Estimates for ideal, clean interfaces

crystal & functional & work of separation [J/m²] \\
\hline
R3m NiS(11-20)/P6/mmm SrAg5(0001) junction & ML-predicted r2SCAN+rVV10 & 1.7 \\
Pnma Ni2Ge(101)/P4/mmm TiAl(001) junction & ML-predicted r2SCAN+rVV10 & 4.2 \\